Estimated by a model fitted to DFT

[ML-HSE] diamond cubic silicon, Pt_Si–Cu_i pair (remark: shallow levels aren't counted): (+1/0) charge transition level above the VBM = 0.47 eV
[ML-estimated HSE] beta-Si3N4 [P63/m], Hf on Si's site next to Sc on Si's site (remark: shallow levels aren't counted): (-2/-3) charge transition level above the VBM = 5.38 eV
[ML-HSE] sinoite (disilicon dinitride oxide), W_Si–C_i pair (remark: shallow levels aren't counted): (+1/0) charge transition level above the VBM = 2.53 eV
[ML-predicted HSE] periclase (magnesium oxide), C_O–Te_O pair (remark: shallow levels aren't counted): (+6/+4) charge transition level above the VBM = 0.74 eV
[ML-HSE] cubic aluminum arsenide, Si_Al–Ta_Al pair (remark: shallow levels aren't counted): (+1/0) charge transition level above the VBM = 2.07 eV
[ML-HSE] rhombohedral lanthanum aluminate, Cu_La–Zn_Al pair (remark: shallow levels aren't counted): (+2/+1) charge transition level above the VBM = 0.12 eV
[estimated HSE] cubic yttrium oxide, O_Y–Be_i pair (remark: shallow levels aren't counted): (+1/0) charge transition level above the VBM = 3.22 eV
[estimated HSE] HZO [No. 7], Ga_O–Zn_Zr pair, an ordered alloy (remark: shallow levels aren't counted): (-2/-3) charge transition level above the VBM = 3.76 eV
[ML-estimated HSE] m-zirconia, Mn_Zr–Na_Zr pair (remark: shallow levels aren't counted): (-3/-4) charge transition level above the VBM = 2.63 eV
[ML-HSE] corundum (alumina), B_Al–N_O pair (remark: shallow levels aren't counted): (+4/+3) charge transition level above the VBM = 0.27 eV
[ML-estimated HSE] IGZO [No. 10], S_O–Ti_In pair, an ordered alloy (remark: shallow levels aren't counted): (+3/+1) charge transition level above the VBM = 0.85 eV
[surrogate HSE] 4H-SiC [P63mc], Ga on C's site next to interstitial F (remark: shallow levels aren't counted): (+2/+1) charge transition level above the VBM = 0.56 eV